| crystal | functional | remark | electron barrier [eV] |
|---|---|---|---|
| Ti(10-11) contact to monolayer MoSSe (S side down) | ML-r2SCAN+rVV10 with HSE06 band edges | this method failed a lab check | 0.98 |